compound; theory; remark; result
In0.25Ga0.75As0.1875Sb0.8125/In0.25Al0.75As0.25Sb0.75 on AlSb(001); ML-HSE06 with spin–orbit coupling; this method failed a lab check; barrier height for electrons going from In₀.₂₅Ga₀.₇₅As₀.₁₈₇₅Sb₀.₈₁₂₅ to In₀.₂₅Al₀.₇₅As₀.₂₅Sb₀.₇₅ 0.76 eV
InAs₀.₆₂₅P₀.₃₇₅–InAs₀.₅₆₂₅P₀.₁₈₇₅Sb₀.₂₅ heterointerface, pseudomorphic on InP(110); ML-HSE06 with spin–orbit coupling; this method failed a lab check; barrier height for electrons going from InAs₀.₆₂₅P₀.₃₇₅ to InAs₀.₅₆₂₅P₀.₁₈₇₅Sb₀.₂₅ 0.00 eV
Hg0.5Cd0.5Te/In0.875Al0.125Sb on InSb(001); ML-HSE06 with spin–orbit coupling; this method failed a lab check; barrier height for electrons going from Hg₀.₅Cd₀.₅Te to In₀.₈₇₅Al₀.₁₂₅Sb 0.18 eV
Al₀.₁₂₅Ga₀.₈₇₅As₀.₅₆₂₅Sb₀.₄₃₇₅–GaAs₀.₅Sb₀.₅ heterointerface, pseudomorphic on GaAs(001); ML-HSE06 with spin–orbit coupling; this method failed a lab check; barrier height for electrons going from Al₀.₁₂₅Ga₀.₈₇₅As₀.₅₆₂₅Sb₀.₄₃₇₅ to GaAs₀.₅Sb₀.₅ -0.04 eV
In₀.₁₂₅Al₀.₈₇₅As–In₀.₄₃₇₅Al₀.₅₆₂₅As₀.₂₅Sb₀.₇₅ heterointerface, pseudomorphic on InP₀.₅Sb₀.₅(110); ML-HSE06 with spin–orbit coupling; this method failed a lab check; barrier height for electrons going from In₀.₁₂₅Al₀.₈₇₅As to In₀.₄₃₇₅Al₀.₅₆₂₅As₀.₂₅Sb₀.₇₅ 0.49 eV
CdTe–Zn₀.₃₁₂₅Cd₀.₆₈₇₅Se₀.₁₂₅Te₀.₈₇₅ heterointerface, pseudomorphic on CdTe(110); ML-HSE06 with spin–orbit coupling; this method failed a lab check; barrier height for electrons going from CdTe to Zn₀.₃₁₂₅Cd₀.₆₈₇₅Se₀.₁₂₅Te₀.₈₇₅ -0.19 eV
In₀.₆₂₅Ga₀.₃₇₅Sb–In₀.₄₃₇₅Al₀.₃₇₅Ga₀.₁₈₇₅Sb heterointerface, pseudomorphic on In₀.₅₆₂₅Al₀.₄₃₇₅P(001); ML-HSE06 with spin–orbit coupling; this method failed a lab check; barrier height for electrons going from In₀.₆₂₅Ga₀.₃₇₅Sb to In₀.₄₃₇₅Al₀.₃₇₅Ga₀.₁₈₇₅Sb 0.23 eV
AlAs₀.₉₃₇₅P₀.₀₆₂₅–GaP₀.₅Sb₀.₅ heterointerface, pseudomorphic on GaAs(001); ML-HSE06 with spin–orbit coupling; this method failed a lab check; barrier height for electrons going from AlAs₀.₉₃₇₅P₀.₀₆₂₅ to GaP₀.₅Sb₀.₅ 0.30 eV
GaAs₀.₆₈₇₅P₀.₃₁₂₅–In₀.₂₅Al₀.₁₂₅Ga₀.₆₂₅P heterointerface, pseudomorphic on AlAs(001); ML-HSE06 with spin–orbit coupling; this method failed a lab check; barrier height for electrons going from GaAs₀.₆₈₇₅P₀.₃₁₂₅ to In₀.₂₅Al₀.₁₂₅Ga₀.₆₂₅P 0.07 eV
Al₀.₁₂₅Ga₀.₈₇₅As₀.₈₁₂₅P₀.₁₈₇₅–AlAs₀.₄₃₇₅P₀.₅₆₂₅ heterointerface, pseudomorphic on AlAs₀.₃₁₂₅P₀.₆₈₇₅(001); ML-HSE06 with spin–orbit coupling; this method failed a lab check; barrier height for electrons going from Al₀.₁₂₅Ga₀.₈₇₅As₀.₈₁₂₅P₀.₁₈₇₅ to AlAs₀.₄₃₇₅P₀.₅₆₂₅ -0.48 eV
AlAs–Cd₀.₆₈₇₅Mg₀.₃₁₂₅S heterointerface, pseudomorphic on InP(001); ML-HSE06 with spin–orbit coupling; this method failed a lab check; barrier height for electrons going from AlAs to Cd₀.₆₈₇₅Mg₀.₃₁₂₅S -0.47 eV
In₀.₁₂₅Al₀.₈₇₅P–Al₀.₅₆₂₅Ga₀.₄₃₇₅As₀.₃₁₂₅P₀.₆₈₇₅ heterointerface, pseudomorphic on GaAs(001); ML-HSE06 with spin–orbit coupling; this method failed a lab check; barrier height for electrons going from In₀.₁₂₅Al₀.₈₇₅P to Al₀.₅₆₂₅Ga₀.₄₃₇₅As₀.₃₁₂₅P₀.₆₈₇₅ 0.20 eV